Learned estimates of DFT results for real and hypothetical materials (not simulated directly)

[ML-r²SCAN] Mg4Sc6Al3Tl2Ag5Rh8 (space group Pmm2): bulk modulus = 113 GPa
[ML-r²SCAN+U] Bi2O24P6Pd3Ti (space group R3): bulk modulus = 80 GPa